Estimates from a network trained on simulations for real and hypothetical materials.

At the ML-HSE06 + SOC level, an In0.75Al0.25As/In0.125Al0.1875Ga0.6875Sb heterostructure, pseudomorphic on InP(001) (remark: this method failed a lab check) shows a conduction band step from In0.75Al0.25As to In0.125Al0.1875Ga0.6875Sb of 0.69 eV.

At the ML-HSE06 + SOC level, In0.125Al0.625Ga0.25N/Mg0.1875Zn0.8125O on ZnO(0001) (remark: this method failed a lab check) shows a conduction band step from In0.125Al0.625Ga0.25N to Mg0.1875Zn0.8125O of -0.44 eV.

At the ML-HSE06 + SOC level, an In0.875Al0.125Sb/InSb heterostructure, pseudomorphic on MgTe(110) (remark: this method failed a lab check) shows a conduction band step from In0.875Al0.125Sb to InSb of -0.10 eV.

At the ML-HSE06 + SOC level, an AlAs0.875Sb0.125/HgS0.3125Se0.5Te0.1875 heterostructure, pseudomorphic on GaAs(001) (remark: this method failed a lab check) shows a conduction band step from AlAs0.875Sb0.125 to HgS0.3125Se0.5Te0.1875 of -1.27 eV.

According to ML-HSE06 + SOC, Zn0.1875Cd0.3125Mg0.5S/Si0.375Ge0.59375Sn0.03125 on Si0.75Ge0.25(001) (remark: this method failed a lab check) has a conduction band step from Zn0.1875Cd0.3125Mg0.5S to Si0.375Ge0.59375Sn0.03125 of 0.04 eV.

According to ML-HSE06 + SOC, a GaAs/In0.6875Al0.3125As heterostructure, pseudomorphic on GaSb(110) (remark: this method failed a lab check) has a conduction band step from GaAs to In0.6875Al0.3125As of 0.33 eV.

According to ML-HSE06 + SOC, a CdS0.0625Se0.9375/MgSe0.875Te0.125 heterostructure, pseudomorphic on In0.5Al0.5As0.25Sb0.75(001) (remark: this method failed a lab check) has a conduction band step from CdS0.0625Se0.9375 to MgSe0.875Te0.125 of 1.23 eV.

At the ML-HSE06 + SOC level, AlAs0.3125Sb0.6875/AlP0.1875Sb0.8125 on GaAs0.6875Sb0.3125(001) (remark: this method failed a lab check) shows a conduction band step from AlAs0.3125Sb0.6875 to AlP0.1875Sb0.8125 of -0.07 eV.

According to ML-HSE06 + SOC, an Al0.6875Ga0.3125As0.3125P0.6875/In0.3125Al0.5Ga0.1875P heterostructure, pseudomorphic on GaAs(001) (remark: this method failed a lab check) has a conduction band step from Al0.6875Ga0.3125As0.3125P0.6875 to In0.3125Al0.5Ga0.1875P of 0.10 eV.

According to ML-HSE06 + SOC, an In0.3125Ga0.6875As0.1875P0.8125/In0.1875Al0.125Ga0.6875As heterostructure, pseudomorphic on GaAs(001) (remark: this method failed a lab check) has a conduction band step from In0.3125Ga0.6875As0.1875P0.8125 to In0.1875Al0.125Ga0.6875As of -0.24 eV.

At the ML-HSE06 + SOC level, a GaAs/Al0.25Ga0.75As0.5P0.5 heterostructure, pseudomorphic on GaAs(001) (remark: this method failed a lab check) shows a conduction band step from GaAs to Al0.25Ga0.75As0.5P0.5 of 0.22 eV.

According to ML-HSE06 + SOC, an In0.625Ga0.375As/InAs0.8125Sb0.1875 heterostructure, pseudomorphic on InAs0.3125P0.6875(001) (remark: this method failed a lab check) has a conduction band step from In0.625Ga0.375As to InAs0.8125Sb0.1875 of -0.04 eV.

At the ML-HSE06 + SOC level, a Hg0.6875Zn0.25Cd0.0625Te/In0.875Al0.125Sb heterostructure, pseudomorphic on InSb(110) (remark: this method failed a lab check) shows a conduction band step from Hg0.6875Zn0.25Cd0.0625Te to In0.875Al0.125Sb of 0.37 eV.

According to ML-HSE06 + SOC, a Zn0.1875Cd0.125Mg0.6875S/Zn0.5625Cd0.4375S0.5625Te0.4375 heterostructure, pseudomorphic on MgS(001) (remark: this method failed a lab check) has a conduction band step from Zn0.1875Cd0.125Mg0.6875S to Zn0.5625Cd0.4375S0.5625Te0.4375 of -0.39 eV.

At the ML-HSE06 + SOC level, an In0.0625Ga0.9375As0.1875Sb0.8125/AlSb heterostructure, pseudomorphic on InP(001) (remark: this method failed a lab check) shows a conduction band step from In0.0625Ga0.9375As0.1875Sb0.8125 to AlSb of 0.15 eV.

At the ML-HSE06 + SOC level, a GaAs0.5625Sb0.4375/Al0.625Ga0.375As0.5P0.5 heterostructure, pseudomorphic on GaAs(001) (remark: this method failed a lab check) shows a conduction band step from GaAs0.5625Sb0.4375 to Al0.625Ga0.375As0.5P0.5 of -0.11 eV.

At the ML-HSE06 + SOC level, an In0.375Al0.375Ga0.25As/In0.6875Al0.3125As0.375Sb0.625 heterostructure, pseudomorphic on GaSb(001) (remark: this method failed a lab check) shows a conduction band step from In0.375Al0.375Ga0.25As to In0.6875Al0.3125As0.375Sb0.625 of 0.28 eV.

At the ML-HSE06 + SOC level, an In0.8125Ga0.1875As/InAs0.625P0.375 heterostructure, pseudomorphic on In0.75Al0.25As(001) (remark: this method failed a lab check) shows a conduction band step from In0.8125Ga0.1875As to InAs0.625P0.375 of 0.16 eV.

According to ML-HSE06 + SOC, AlAs/In0.5Al0.5As0.625P0.375 on GaAs(110) (remark: this method failed a lab check) has a conduction band step from AlAs to In0.5Al0.5As0.625P0.375 of 0.01 eV.

According to ML-HSE06 + SOC, an In0.625Ga0.375As0.75Sb0.25/GaAs0.625Sb0.375 heterostructure, pseudomorphic on GaAs0.1875Sb0.8125(001) (remark: this method failed a lab check) has a conduction band step from In0.625Ga0.375As0.75Sb0.25 to GaAs0.625Sb0.375 of 0.25 eV.

According to ML-HSE06 + SOC, a Si0.28125Ge0.71875/Ge heterostructure, pseudomorphic on InP(001) (remark: this method failed a lab check) has a conduction band step from Si0.28125Ge0.71875 to Ge of 0.00 eV.

At the ML-HSE06 + SOC level, a Si0.5Ge0.5/InAs0.75Sb0.25 heterostructure, pseudomorphic on InP(001) (remark: this method failed a lab check) shows a conduction band step from Si0.5Ge0.5 to InAs0.75Sb0.25 of -0.17 eV.

According to ML-HSE06 + SOC, a GaAs0.125Sb0.875/InAs0.375P0.625 heterostructure, pseudomorphic on InAs0.9375P0.0625(110) (remark: this method failed a lab check) has a conduction band step from GaAs0.125Sb0.875 to InAs0.375P0.625 of -0.58 eV.

At the ML-HSE06 + SOC level, an Al0.125Ga0.875As/In0.0625Al0.8125Ga0.125As0.4375P0.5625 heterostructure, pseudomorphic on Al0.75Ga0.25As(110) (remark: this method failed a lab check) shows a conduction band step from Al0.125Ga0.875As to In0.0625Al0.8125Ga0.125As0.4375P0.5625 of 0.00 eV.